Machine-learning estimates, not calculations

We ran ML-predicted r2SCAN+rVV10 on Pnnm Zr2Se(110) on P63/mmc AuSn(10-11) and found that its work of separation per unit area is 2.68 J m⁻².